formula, symmetry, theory, "abs. cross section per particle volume (small sphere in water, 700–1350 nm) [μm²/μm³]"
Hf2CuPt, Pmma, ML-DFT-r2SCAN, 5.5
Mg8Zr3Al2, Cmmm, ML-DFT-r2SCAN, 4.5